| crystal | space group | system | functional | remark | result |
|---|---|---|---|---|---|
| orthorhombic lutetium orthovanadate | Pmm2, #25 | vanadium-on-Lu antisite defect | ML-HSE06 | further charges may be stable | E(0/-) - E_VBM 3.49 eV |
| NiB on Ga2AsP(001) | - | - | ML-r2SCAN | - | interfacial energy 0.99 J/m² |
| Hf3ZrO4 | P63/mmc | (10-10) surface | ML-RPBE | - | *OOH adsorption energy ΔE from RPBE 1.77 eV |
| ScNi5P2 | Immm | - | ML-r2SCAN | - | bulk modulus K 188 GPa |
| monoclinic RbGeOI3 | P21/c, #14 | (10-2)-oriented surface | ML-r2SCAN+rVV10 | - | IP 6.26 eV |
| amorphous SiO2/HfO2 with an oxide layer of 75% Ce and 25% Ca | - | - | ML-r2SCAN | a learned potential made the glass; this method failed a lab check; the HfO2 is largely crystalline | threshold voltage shift ΔV_th -0.546 V |
| monoclinic rubidium gallium telluride (RbGa3Te4) | P2/m, #10 | (211)-oriented surface | ML-r2SCAN+rVV10 | - | γ_surf 0.34 J/m² |
| orthorhombic lead zirconium titanium oxide (Pb3ZrTi2O9) | Pmm2, #25 | Al-for-Zr substitution, under the most favorable growth conditions for the defect | ML-r2SCAN with HSE06 band edges | further charges may be stable | formation energy (E_F = E_g/2) 0.02 eV |
| CsMgAlH6 | Imma | - | ML-r2SCAN+rVV10 | - | directionally averaged lattice thermal conductivity κ_l at 300 K for a monoisotopic composition (Peierls–Boltzmann equation, r2SCAN) 5.4 W/(m K) |
| Zr3Os/a-SiO2 | - | - | ML-r2SCAN | a learned potential made the glass; this method failed a lab check | effective gate work function φ_m,eff 3.55 eV |
| tetragonal Mg5RhIn2Ga2 intermetallic | P4/mbm, #127 | - | ML-r2SCAN | - | estimated E_gap 0.00 eV |
| tetragonal Au2Fe2Al3Hf4Y6 | P4/mmm, #123 | - | ML-r2SCAN | - | estimated E_gap 0.00 eV |
| SrMg2Si2 | I4/mmm | (001) surface | ML-r2SCAN | - | WF 2.68 eV |
| monoclinic Sn2Cd5CeSbP6 | Cc, #9 | - | ML-G0W0 with spin-orbit coupling | - | estimated E_gap 0.77 eV |
| orthorhombic lithium scandium selenide (LiScSe2) | Pmmn, #59 | - | ML-r2SCAN | - | estimated E_gap 1.44 eV |
| tetragonal Ca3Pt2Zn intermetallic | P4/mmm, #123 | - | ML-r2SCAN | - | plasma frequency 5.00 eV |
| β-AlInxGa1−xO3 (x = 0.5)/β-(AlxGa1−x)2O3 (x = 0.75) heterojunction grown on β-Ga2O3(−201) | - | - | an ML model of a dielectric-dependent hybrid+SOC | this method failed a lab check | conduction band offset ΔE_c (positive if lower in β-AlIn0.5Ga0.5O3) 0.92 eV |
| triclinic Sr7AsIr4Nb4O24 | P1, #1 | - | ML-r2SCAN | - | bulk modulus K 187 GPa |
| monoclinic AuSbO4 | P21/c, #14 | - | ML-r2SCAN+U | - | E_form -0.92 eV atom⁻¹ |
| Ba2SnOF6 | Cc | (010) surface, from the bulk band edges | ML-r2SCAN | - | IP 7.63 eV |
| Mg8TeS7 | F-43m | S on Mg's site | ML-r2SCAN with HSE06 band edges | further charges may be stable | E(+/0) - E_VBM 0.69 eV |
| monoclinic Cu4Co2Ga12Gd2La | C2/c, #15 | - | ML-r2SCAN | - | shear modulus of elasticity 63 GPa |
| hexagonal yttrium hafnium nitride (YHf3N4) | P63/mmc, #194 | - | ML-r2SCAN | without LO-TO splitting | highest optical phonon frequency at Γ 575 cm^-1 |
| Fm-3m MgSe(100) on P2/c InTaO4(110) | - | - | ML-r2SCAN+rVV10 with HSE06 band edges | - | valence band offset ΔE_v (positive if lower in InTaO4) 2.66 eV |